A fitted model's guesses for real and hypothetical materials (not first-principles results)

BaSbPO6 (P312) by ML-r²SCAN => vib. free energy (50 K) 80.0 meV/atom